rhombohedral Pu₂(CN₂)₃ (space group R-3m), O_N
functional: ML-r2SCAN with HSE06 band edges
remark: further charges may be stable
transition level above valence band (+1/0): 2.07 eV